A fitted model's guesses for known or invented materials (not simulated directly).

Formula  Space group  System  Functional  Remark  Result
amorphous germanium-silicon-arsenic (13 at.% Ge, 74 at.% Si and 13 at.% As)  -  -  an ML model of a learned potential  -  density 3.95 g/cm³
Ag4Ga8Nb2Pd3Sn  C2/m  neutral palladium vacancy defect, Pd-rich  ML-r2SCAN meta-GGA  -  formation energy 1.53 eV
BaGaLaSe4  P21/m  -  ML-HSE06 hybrid DFT  -  electronic permittivity 6.06
A15 molybdenum  -  isolated Zr solute atom  ML-r2SCAN meta-GGA  -  heat of solution from its element 0.20 eV
LaAlO3/CaSnO3, coherently strained to (001)-oriented NdGaO3  -  -  an ML model of a dielectric-dependent hybrid + spin-orbit coupling  this method failed a lab check  hole barrier from the first layer into the second 0.76 eV
CrFe7Ge7Ho7Pd7  Pmm2  -  ML-r2SCAN meta-GGA  -  bulk modulus 116 GPa
As16Be7PdSi8  I-4  -  ML-r2SCANh  -  formation energy -0.22 eV/atom
BeF7Zr  P21/c  -  ML-HSE06 hybrid DFT  -  predicted band gap 4.54 eV